Approximate values: calculated results with some random noise added.

The value we adopt for the approximate HSE06 change in the band offsets of In₀.₅Al₀.₅As relative to In₀.₅Ga₀.₅As of P replacing As at the interface between In₀.₅Al₀.₅As and the In₀.₅Ga₀.₅As(001) substrate (incorporated dose: 1.44x10^14 at/cm2) is about 0.02 eV.
Using approximate r2SCAN, we find that the change in the band offsets of Si₀.₇₅Ge₀.₂₅ relative to Si for the O interstitial at the interface between Si₀.₇₅Ge₀.₂₅ and the Si(001) substrate (incorporated dose: 0.84x10^14 at/cm2) (remark: the alloy is an ordered stand-in; a nearly equal site gives another shift) is 0.01 eV.
For a system consisting of N in place of Ge or Si at the interface of Si on Si0.75Ge0.25(001) (1.66×10¹⁴ per cm²) (remark: another sort of site lies lower; the alloy is an ordered stand-in; a nearly equal site gives another shift), the approximate HSE06 shift in band alignment of silicon with respect to Si₀.₇₅Ge₀.₂₅ is -0.04 eV.
Here the change in the band offsets of AlAs relative to GaAs for the Sc-on-Al or Sc-on-Ga substitutional defect at the interface of AlAs on (001) GaAs (incorporated dose: 1.56x10^14 at/cm2) is given by approximate r2SCAN as about 0.05 eV.
At the approximate r2SCAN level, the change in the band offsets of AlAs relative to GaAs for B in place of Al or Ga at the interface of AlAs on GaAs(001) (1.56×10¹⁴ per cm²) is about 0.0 eV.
Note that the approximate HSE06 change in the band offsets of Al₀.₅Ga₀.₅As relative to GaAs for Sb replacing As at the interface between Al₀.₅Ga₀.₅As and the GaAs(001) substrate (incorporated dose: 1.56x10^14 at/cm2) is 0.0 eV.
The entry for the Ge/Si(111) heterojunction with O incorporated interstitially at the interface (incorporated dose: 1.95x10^14 at/cm2) records the approximate r2SCAN band offset shift (Ge − Si) as 0.0 eV.
With the approximate r2SCAN functional, the change in the band offsets of In₀.₅Al₀.₅P relative to In₀.₅Ga₀.₅P for N replacing P at the interface between In₀.₅Al₀.₅P and the In₀.₅Ga₀.₅P(001) substrate (incorporated dose: 0.78x10^14 at/cm2) works out to about 0.0 eV.
What does approximate r2SCAN give for the change in the band offsets of GaP relative to Si of the GaP/Si(001) heterojunction with Pb replacing an interfacial Si atom (incorporated dose: 1.69x10^14 at/cm2)? about 0.11 eV.
Applied to the Fe-on-Al or Fe-on-In substitutional defect at the interface of In₀.₅Al₀.₅As on (001) InP (incorporated dose: 1.43x10^14 at/cm2), approximate r2SCAN gives the change in the band offsets of In₀.₅Al₀.₅As relative to InP as about 0.0 eV.
For the B-on-Ga or B-on-In substitutional defect at the interface of In₀.₅Ga₀.₅As on (001) InP (incorporated dose: 1.43x10^14 at/cm2), approximate HSE06 gives the change in the band offsets of In₀.₅Ga₀.₅As relative to InP as about 0.02 eV.
For the change in the band offsets of In₀.₅Al₀.₅As relative to In₀.₅Ga₀.₅As of Sc in place of Al, Ga or In at the interface of In0.5Al0.5As on In0.5Ga0.5As(001) (1.44×10¹⁴ per cm²), approximate r2SCAN yields 0.0 eV.
The table lists the approximate r2SCAN change in the band offsets of InAs relative to GaSb for P in place of Sb at the interface of InAs on GaSb(001) (1.33×10¹⁴ per cm²) as about 0.02 eV.
The approximate r2SCAN result for the change in the band offsets of In₀.₅Ga₀.₅As relative to InP of the B-on-Ga or B-on-In substitutional defect at the interface of In₀.₅Ga₀.₅As on (001) InP (incorporated dose: 0.72x10^14 at/cm2) is about 0.01 eV.
Estimated change in the band offsets of Si₀.₅Ge₀.₅ relative to Ge for substitutional C on Ge or Si sites at the Si₀.₅Ge₀.₅/Ge(001) interface (incorporated dose: 1.55x10^14 at/cm2) (remark: the alloy is an ordered stand-in) (approximate HSE06): 0.0 eV.
For Bi in place of As at the interface of Al0.5Ga0.5As on GaAs(001) (1.56×10¹⁴ per cm²), the change in the band offsets of Al₀.₅Ga₀.₅As relative to GaAs at the approximate r2SCAN level of theory is about 0.00 eV.
